Neural-network predictions (not calculations).

tetragonal VFe3Al4 (114) (#139) / ML-DFT (r2SCAN) / electron work function 4.57 eV
orthorhombic Ta3Ge (#63) / ML-DFT (r2SCAN) / elastic shear modulus 89 GPa
a-Sn0.57Ga0.25Zn0.18O1.695 / ML-r²SCAN+rVV10 (remark: a learned potential made the glass) / density 6.21 g/cc
Ca3MgGe2O8 (I-42m) / ML-r²SCAN and r²SCAN+rVV10 / static ε_r 12.8
monoclinic Fe2Al7Si2 (021) (#14) / ML-DFT (r2SCAN) / γ_surf 1.44 J/m²
cubic LiCl (lithium chloride) (#216), (110) facet / ML-DFT (r2SCAN) / ionization potential (IP) 7.83 eV
monolayer SnO on V(110) / ML-r²SCAN+rVV10 with HSE06 band edges (remark: this method failed a lab check) / φ_Bn 1.65 eV
monoclinic ZnF3 (10-1) (#15), from the bulk band edges / ML-hybrid DFT (HSE06) / ionization potential (IP) 10.59 eV
orthorhombic MgF12N2 (001) (#74), from the bulk band edges / ML-DFT (r2SCAN) / ionization potential (IP) 10.24 eV
interface between crystalline NbTa and a-Al2O3, with 2 O/nm² at the interface / ML-DFT (r2SCAN) (remark: a learned potential made the glass) / unrelaxed work of adhesion 2.67 J/m²
NaSbO3/Y0.5Bi0.5GaO3 heterojunction on a (001) KTaO3 substrate / an ML model of a dielectric-dependent hybrid + SOC (remark: this method failed a lab check) / ΔE_v (NaSbO3 relative to Y0.5Bi0.5GaO3) -1.46 eV
interface between crystalline AlN and a-ZrO2 / ML-DFT (r2SCAN) (remark: a learned potential made the glass; this method failed a lab check) / effective work function 3.69 eV
LiTaN2 (I-4), (100) surface / ML-r²SCAN+rVV10 / γ_surf 2.13 J/m²
orthorhombic Mg14BeBi (#59) / ML-DFT (r2SCAN) / predicted energy band gap 0.00 eV
amorphous silicon tantalum yttrium oxynitride (Ta/(Si+Ta+Y) = 0.39, Y/(Si+Ta+Y) = 0.19, N/(N+O) = 0.24) / ML-r²SCAN+rVV10 (remark: a learned potential made the glass) / energy of formation ΔE_f -2.69 eV/atom
tetragonal HfAlPd2Sc2In2 (#115) / ML-DFT (r2SCAN) / ΔE_f -0.65 eV/atom